All values below are estimates from a machine-learned model of what the named method would give, not calculations or measurements. Some random noise has been added.

Note that the ML-hybrid DFT (HSE06) binding energy Eb for neutral pair from neutral constituents (positive if bound) for a defect pair of a vacant oxygen site and zinc-site palladium in zinc(II) oxide is about 1.64 eV.
The table lists the ML-DFT (r2SCAN) work of separation (relaxed, with the impurity staying on whichever surface gives the lower energy) for Os(0001) in contact with Ni2Si(210) across an interface containing B impurities at 4.8e14 cm⁻² (remark: not checked against measurements) as 3.3 J m-2.
Our ML-hybrid DFT (HSE06) estimate of the pair binding energy (energy released on pairing) for neutral defects for Au on Cd's site next to F on Te's site in zinc-blende CdTe (F-43m) is 1.99 eV.
At the ML-hybrid DFT (HSE06) level, the binding energy of the complex (energy cost of separating the pair) for neutral pair from neutral constituents for Hf incorporated on the Ti sublattice paired with interstitial Ag in tetragonal TiSrO3 is 0.2 eV.
For reference, the ML-hybrid DFT (HSE06) complex binding energy (positive means attraction) for neutral defects for a Be dopant on a B site complexed with a Ge dopant on a B site in BN (F-43m, No. 216) is 5.0 eV.
Within the ML-DFT (r2SCAN) approximation, the segregation energy (minimum dopant energy over interface sites minus its energy within the semiconductor) for an interface between RhGe and Si(001) containing the Ni interstitial (remark: an idealized interface) takes the value -1.0 eV.
In the case of Ag(111) on Nb2O5(111) with B at 0.57 monolayer coverage trapped beneath the film (remark: this method failed a lab check: a work of adhesion's change between two substrates), the relaxed separation work from ML-r2SCAN+rVV10 is about 1.0 J m-2.
The entry for substitutional P at the interface of a-Ho0.7Si0.3O1.41N0.16 on Ge(001) (remark: an idealized interface; a learned potential made the glass) records the ML-DFT (r2SCAN) interface segregation energy (referenced to the dopant inside the semiconductor, negative if the best interface site attracts it) as -1.7 eV.
